Na2TaO2(BO3) (Cmcm)
functional: ML-r²SCAN+U shifted to the HSE06 gap
Abbe number: 37

BrCl₂KO (Pnma)
functional: ML-r2SCAN
isochoric specific heat at 298 K: 0.56 J/(g K)

La-Ag-Zn compound La₂AgZn₃ (P1)
functional: ML-r2SCAN
daylight through a 10 nm film: 29 %

AuBa₂CuLa₂Si₃ (P-6m2)
functional: ML-r2SCAN
estimated band gap with spin-orbit coupling: 0.0 eV